Estimates, from a fitted model

Columns: ML-estimated formation enthalpy [eV/atom]; ML-estimated bulk modulus K [GPa]; ML-estimated highest phonon frequency [cm^-1]; ML-estimated heat conductivity [W m⁻¹ K⁻¹]
AsOs | -0.10 220 281 10.4
AlNbFe$_{2}$ | -0.35 200 354 19.9
Lu$_{4}$Os | -0.29 76 154 10.6
Tb$_{0.97}$Tm$_{0.03}$AsO$_{4}$ | -2.71 140 884 8.2
Ni$_{5}$S$_{2}$ | -0.34 140 389 11.3
Au$_{2}$Li [P6$_{3}$/mmc, hexagonal] | -0.37 100 270 67
SiNi$_{8}$ | -0.21 200 332 59
Nd3Ag2I2Cl9 | -2.00 33 255 0.414
TbFO | -4.21 140 495 5.00
Al$_{3}$Sc$_{5}$ | -0.48 78 328 7.0
CoBi | 0.10 110 235 15.9
O$_{7}$Pr$_{2}$Ti$_{2}$ | -3.62 170 773 1.76
RbCoBr3 | -1.28 17 227 0.86
Ge$_{4}$As$_{3}$ | -0.04 49 247 5.9
ZrCs$_{2}$O$_{3}$ | -2.76 48 653 1.18
Sr$_{2}$F$_{5}$ | -3.76 70 361 2.78